* vanadium monoxide (Cccm): ML-r2SCAN+U Debye temperature from the mean phonon frequency 675 K
* lutetium orthovanadate (I41/a), Br(O), Δμ at the growth limit of lowest defect ΔHf: ML-r2SCAN with HSE06 band edges (remark: further charges may be stable) formation energy in the +1 charge state with the Fermi level at the valence band maximum -0.5 eV